Rough figures, taken from calculations and perturbed at random

{"formula": "wurtzite aluminium nitride", "case": "Be atom occupying an Al lattice site neighboring an Y atom occupying an Al lattice site (Be_{Al}–Y_{Al})", "xc": "approximate HSE", "remark": "the host may rearrange around Be_Al–Y_Al(+1)", "binding energy (positive if they attract) (Be_Al(0) + Y_Al(+1) → Be_Al–Y_Al(+1)) [eV]": 0.51}
{"formula": "β-Si3N4", "sg": "P63/m", "case": "C on N's site next to O on N's site", "xc": "approximate HSE", "binding energy (positive if they attract) (C_N(+1) + O_N(+1) → C_N–O_N(+2)) [eV]": -0.35}